Output of a DFT surrogate (not first-principles results):

We ran ML-r²SCAN and HSE06 on V₂YbK₃O₈ in P3̄m1 and found that its ε_inf is 2.97.